Values estimated by a neural network for known or invented materials (not simulated directly).

Formula & Symmetry & Method & Result \\
\hline
triclinic Ag3KSeTe & P-1, triclinic & ML-r2SCAN & electronic permittivity by r2SCAN 8.4 \\
orthorhombic Ba4OSSe2 & Imma, orthorhombic & ML-HSE06 & electronic permittivity 4.45 \\
tetragonal GeLi2O5Zr & P4/nmm, tetragonal & ML-HSE06 & electronic permittivity 3.29 \\
triclinic C26H32Cl2N4NiO2 & P-1, triclinic & ML-r2SCAN & electronic permittivity by r2SCAN 2.91 \\
tetragonal Ba4Ga2Se5Te2 & P4/mbm, tetragonal & ML-r2SCAN & electronic permittivity by r2SCAN 6.15 \\
orthorhombic B2InLaO6 & Pmn21, orthorhombic & ML-HSE06 & electronic permittivity 3.38 \\
CsGaO2 & R-3m & ML-r2SCAN & electronic permittivity by r2SCAN 3.70 \\
monoclinic Na2NiO3 & C2/m, monoclinic & ML-r2SCAN & electronic permittivity 6.23 \\